Rough figures, taken from calculations and perturbed at random

## bixbyite In2O3, vacant O site and a single Ga atom replacing In on neighbouring sites
approximate HSE06 results
binding energy for E_F pinned at the conduction band's bottom: 0.15 eV

## monoclinic HfO2 in P21/c, nearest-neighbor pair of a V_O vacancy and a Nb atom occupying a Hf site
approximate HSE06 results
thermodynamic +3/+2 level above the valence band: 3.32 eV

## wurtzite AlN in P63mc, complex of C on the N site and substitutional Si on the Al sublattice
approximate HSE06 results
defect-pair binding energy for C_N(-1) + Si_Al(+1) → C_N–Si_Al(0): 0.93 eV

## α-quartz SiO2, C_Si substitutional defect as a nearest neighbour of an extra Li atom between lattice sites
approximate HSE06 results
remark: C_Si–Li_i can rearrange into a lower defect
neutral complex dissociation energy: 1.68 eV

## β-Ga2O3, N_O-Li_i pair
approximate HSE06 results
E(+2/+1) − E_VBM: 1.97 eV

## rhombohedral LaAlO3, S_i(+2)
approximate r2SCAN results
rate-limiting migration barrier (along [1 2 -1]): 1.41 eV

## Hf0.5Zr0.5O2 in hafnia's polar orthorhombic form, with Hf and Zr in alternate (001) planes, Si-on-Hf substitution as a nearest neighbour of one Ta atom in place of a host Hf atom
approximate HSE06 results
complex binding energy, Si_Hf(-1) + Ta_Hf(0) → Si_Hf–Ta_Hf(-1): 0.16 eV

## litharge-type SnO, Fe atom at an interstitial site in the +1 charge state, unpaired electrons: 3
approximate r2SCAN results
migration energy (within the (0 0 1) plane): 0.33 eV

## garnet Y3Al5O12, diffusing Ca interstitials with charge +2
approximate HSE06 results
migration energy (in all three dimensions): 1.47 eV

## bixbyite Sc2O3, F_O-Si_Sc pair
approximate HSE06 results
neutral binding energy: 1.88 eV

## 4H-SiC, Ga_Si-V_C complex
approximate HSE06 results
binding energy in the neutral charge state: 2.56 eV

## Rh in Fm-3m, H migration by the interstitial mechanism, fcc
approximate r2SCAN results
rate-limiting migration barrier (in all three dimensions): 0.34 eV

## zinc-blende GaAs in F-43m, complex of a selenium atom occupying an arsenic site and the arsenic vacancy
approximate HSE06 results
remark: the host may rearrange around Se_As–v_As(0); Se_As–v_As can rearrange into a lower defect; v_As can rearrange into a lower defect
complex binding energy with E_F at mid-gap: 0.24 eV

## wurtzite ZnO in P63mc, Sn-on-Zn substitution next to Sn substituting for Zn
approximate HSE06 results
remark: Sn_Zn–Sn_Zn(+4) may not be converged
binding energy (positive if they attract) (Sn_Zn(+2) + Sn_Zn(+2) → Sn_Zn–Sn_Zn(+4)): -1.51 eV

## monoclinic ZrO2, substitutional Ga on the Zr sublattice beside F on the O site
approximate HSE06 results
remark: the host may rearrange around F_O–Ga_Zr(+2); the host may rearrange around Ga_Zr(+2)
binding energy (positive if they attract) (Fermi level at the host's own trapped hole's level): -0.69 eV

## La2O3 in P-3m1, interstitial Sb diffusion, hexagonal, charge -1
approximate HSE06 results
activation energy for migration (within the (0 0 1) plane): 0.16 eV

## θ-Al2O3 in C2/m, hafnium in place of one aluminum atom next to a nitrogen atom occupying an oxygen site
approximate HSE06 results
energy of the 0/-1 transition below the conduction band bottom: 0.51 eV

## β-Si3N4, first-neighbour pair formed by substitutional O on the N site and P occupying one Si site
approximate HSE06 results
remark: the host may rearrange around O_N(-1)
pair binding energy at total charge 0: 2.4 eV

## zinc-blende GaSb, first-neighbour pair formed by the Si-on-Sb substitution and a single Si atom replacing Sb
approximate HSE06 results
binding energy (positive if they attract) (Si_Sb(-1) + Si_Sb(-1) → Si_Sb–Si_Sb(-2)): -0.26 eV

## 2H-WSe2 in P63/mmc, nearest-neighbour configuration of a vacancy left by a missing W atom and Re substituting for W
approximate HSE06 results
remark: the donor level of Re_W is probably too deep
pair binding energy at total charge 0: 0.47 eV

## wurtzite BeO, lithium atom occupying a beryllium site beside lithium at a beryllium site
approximate HSE06 results
stabilization energy of the pair in Li_Be(-1) + Li_Be(-1) → Li_Be–Li_Be(-2): -0.86 eV

## wurtzite GaN, Al occupying one Ga site adjacent to the N monovacancy
approximate HSE06 results
+3/+1 charge-state transition energy above the VBM: 0.32 eV

## bixbyite Y2O3, nearest-neighbor pair of a V_O vacancy and Al replacing an Y atom
approximate HSE06 results
pair binding energy at total charge -2: 0.76 eV

## zinc-blende ZnTe, Cl_Te-V_Zn pair
approximate HSE06 results
binding energy of the pair in charge state 0: 0.88 eV

## hexagonal BN, N_B substitutional defect paired with a vacant B site at nearest-neighbour distance
approximate HSE06 results
location of ε(+1/0) above the valence band edge: 1.53 eV

## SiGe, ordered as zinc blende (the real alloy is random), Zr atom at an interstitial site in charge state 0, unpaired electrons: 2
approximate HSE06 results
kinetic barrier to long-range diffusion (in all three dimensions): 1.5 eV

## InGaZnO4 in P2/m, F substituting for O and a single Mg atom replacing Zn side by side, an ordered alloy
approximate HSE06 results
binding energy with pair and constituents neutral: 0.07 eV

## rutile GeO2 in P42/mnm, 1NN complex of a vacancy on the Ge sublattice with one Sb atom in place of a host Ge atom
approximate HSE06 results
remark: the host may rearrange around Sb_Ge–v_Ge(0); the host may rearrange around v_Ge(-1); v_Ge can rearrange into a lower defect
reaction energy gain for Sb_Ge(+1) + v_Ge(-1) → Sb_Ge–v_Ge(0): 0.96 eV

## diamond cubic Si, nearest-neighbor pair of Zn replacing a Si atom and a Pt atom occupying a Si site
approximate HSE06 results
remark: at or just beyond a band edge in HSE06
E_C − ε(-1/-2): 0.23 eV

## zinc-blende InP, S on the P sublattice paired with a vacant In site at nearest-neighbour distance
approximate HSE06 results
remark: S_P–v_In can rearrange into a lower defect; v_In(0) can rearrange into a lower defect; the host may rearrange around v_In(0); v_In can rearrange into a lower defect
binding energy of the neutral pair: 1.47 eV

## diamond (C), complex of a N atom occupying a C site and a Sn_C substitution
approximate HSE06 results
binding energy with the Fermi level at mid-gap: 1.62 eV

## TiN in Fm-3m, Re on Ti moving with a neighbouring V_Ti, rock-salt
approximate r2SCAN results
migration barrier (in all three dimensions): 3.88 eV